Learned estimates of DFT results for real and hypothetical materials (not simulated directly):

Within ML-r2SCAN+rVV10 and r2SCAN, scandium chromium bismuth sulfide (ScCrBi2S6) (space group I2_13, no. 199) is found to have a hole Fröhlich coupling constant of 1.29.
Within ML-DFT-r2SCAN, Ag2GaPS4 (space group I-4, no. 82) is found to have a hole Fröhlich coupling constant of 0.95.
Li8N2S (space group I4_1md, no. 109) was studied in ML-DFT-r2SCAN, where its hole Fröhlich coupling constant equals 4.3.
Within ML-DFT-r2SCAN, cadmium copper nickel oxide (CdCuNi6O8) (space group C2, no. 5) is found to have a hole Fröhlich coupling constant of 2.18.